# Estimates from a network trained on simulations for known or invented materials

[ML-r²SCAN+rVV10] C30H36Ti2O2 (P-1): electron effective mass = 16 mₑ
[ML-DFT-r2SCAN] Ta3BiO9(121) surface (Pnma): valence band maximum below the vacuum level = 6.9 eV